In place of calculations or measurements, all entries below give a machine-learned model's estimate of what the named method would yield. Some random noise has been added.

For Ir(001) on rutile-type TiO2(100) with a sheet density of 7.4e14 Cr atoms per cm² between them (remark: not checked against measurements), the ML-r2SCAN relaxed separation work (lower of the values for leaving the impurity on the film or on the substrate) is 1.7 J/m2.
Within the ML-HSE06 approximation, the binding energy (neutral pair relative to its separate neutral parts, positive if bound) for a single Nb atom replacing Hf and an interstitial Au atom on neighbouring sites in polar orthorhombic HfO2 takes the value 3.3 eV.
The ML-HSE06 neutral-interstitial binding energy for an extra C atom between lattice sites trapped by a vacancy whose nearest neighbours include one C in silicon is 4.6 eV.
Next is an interface between Sr (fcc) and SiGe(001) containing In on the Si sublattice (remark: an idealized interface), where ML-r2SCAN puts the bulk-to-interface transfer energy (dopant energy at the best interface site minus that in the semiconductor) at about -1.4 eV.
In this work, the segregation energy (dopant energy at the best interface site minus that inside the semiconductor) for an extra vanadium atom between lattice sites placed at the Sr-on-Si(110) interface (remark: an idealized interface) at the ML-r2SCAN level is about -1.4 eV.
The table lists the ML-r2SCAN segregation energy (final minus initial energy as the dopant leaves the semiconductor interior for the best interface site) for substitutional Bi at the SiGe(110) face beneath a layer of Pt7Cu (remark: an idealized interface) as -1.43 eV.
ML-r2SCAN minimum segregation energy (interface minus semiconductor interior, at the most favourable site) for Ni2Ge on Si(110) with As on the Si sublattice at the interface (remark: an idealized interface): about -0.4 eV.
For the 1NN complex of a single Sc interstitial with Te occupying one N site in Si3N4, the ML-HSE06 pair stabilization energy (energy saved by combining two neutral defects into a neutral complex) is -0.33 eV.
The ML-r2SCAN result for the bulk-to-interface transfer energy (dopant energy at the best interface site minus that in the semiconductor) of the B_Si substitutional defect at the buried interface of NiAl (CsCl type)-covered Si(110) (remark: an idealized interface) is -0.9 eV.
Result for one Zr atom in an interstitial position at an interface site in the amorphous HfO2/Ge(001) stack (remark: an idealized interface; a learned potential made the glass), ML-r2SCAN level, segregation energy per atom (most stable interface position minus a position inside the semiconductor): -5.3 eV.
The segregation energy (energy change on moving the dopant from inside the semiconductor to its most stable interface site) for a single Ni interstitial at the interface of SiGe(001) with an overlayer of YS (remark: an idealized interface), according to ML-r2SCAN, is -0.7 eV.
Within ML-r2SCAN, the dopant segregation energy (positive if the dopant prefers the semiconductor interior to every interface site) for S substituting for Si at the amorphous Y0.6B0.4O1.5/Si(001) interface (remark: an idealized interface; a learned potential made the glass) comes to -1.7 eV.
